Estimates, from a fitted model

ML-estimated thermal conductivity k (Si2.82Ge0.18N3.71O0.22): 19 W/(m K)
ML-estimated lattice constant c (Li2Eu1.86Nb3O9.8Se0.2 [I4/mmm]): 41.3 Å
ML-estimated band gap (Br0.25S0.75TaN2): 1.9 eV
ML-estimated static dielectric constant (Sr6Zn3Sn2O13): 15
ML-estimated bulk modulus (Mg0.21Fe0.79O): 154 GPa
ML-estimated band gap (BaHgGeS4): 3.0 eV
ML-estimated band gap (Na0.97Cs0.03H4CAsO3): 3.7 eV
ML-estimated melting point (Ta2VSe): 1700 K
ML-estimated Vickers hardness (K2Sn(TlS3)2): 2.22 GPa
ML-estimated static dielectric constant (YbZnAsS): 20
ML-estimated electronic dielectric constant (YbH3 (Pnma)): 7.4
ML-estimated electrical resistivity (Zn2CdMo2): 46.1 μΩ cm
ML-estimated electronic dielectric constant (Co2SiTe4): 18.6
ML-estimated band gap (Cs2CeAs2O8): 3.1 eV
ML-estimated static dielectric constant (RbCoI3 (Pm-3m)): 10
ML-estimated band gap (Li5TaO5): 5.1 eV